For the model, Ca3MgPF13 gets an ML-estimated relative permittivity of 7.8.
Q: What is the ML-estimated static relative permittivity of BaTmZrScO6?
A: 22.7.
The accepted ML-estimated static dielectric constant of Sr3Ta2CdSe9 (strontium tantalum cadmium selenide) is 35.6.
The ML-estimated static dielectric constant of CaSb4O11 at room temperature is 14.0.
Here, TbNbS4 (terbium niobium sulfide) has an ML-estimated low-frequency dielectric constant of 20.8.
The ML-estimated ε_0 of KBaNiP2F15 is 4.63.
Slide 4: LaScS3 (lanthanum scandium sulfide) at a glance
ML-estimated static dielectric constant ε(0): 12